Estimates, from a fitted model

ML-estimated band gap [eV]:
KPb1.96Sn0.04Br5 [I4/mcm] is 3.42
Zn(NCO)2 is 4.98
Ga2Se0.06S2.94 is 2.98
Bi2Te1.7S1.3 is 0.21
Ga2Se0.9Te2.1 is 1.25
K2In3AgSe5.52Te0.48 is 1.68
CsYSiSe4 is 2.74
Tl2In2SiS6 is 2.59
TmBiTe2O9 [Pnma] is 3.15
Co2Sb2Se2O3 is 1.37
Dy2Be2SiO7 is 6.86
RbPrTe2 is 2.23
LaO8PSe2 is 5.64
MgCdS2 is 3.52
Sn0.89Ge0.11S is 1.21
Sm10S14O is 2.61
Li0.75Cu0.25In5S8 is 1.83
SnMn2Se3S3 is 1.28
Ba2Eu2Bi2S [I4/mmm] is 0.45
Na3GaSnO5 is 3.95
RbAg3C4O4Cl4 is 3.81
Sr3La2(PSe4)4 is 2.22
PrErTe3 is 0.83
In1.95Al0.05O3 is 3.35
Ba3Y2Ge4O14 is 4.74
Rb2InAgBr6 [Fm-3m] is 2.38
K0.05Li0.95Rb2AlF6 is 10.90
CdSb6Se8I4 is 1.50
AlGa2P3 is 2.36
Na3InRh4S9 is 1.20
Ca2AlTaO6 is 4.97
Hg2OS is 1.97